Values estimated by a neural network for possibly hypothetical materials

Ca2Mo3As3 [P-6m2] was studied in ML-r2SCAN meta-GGA, where its V/N equals 20.6 Å³/atom.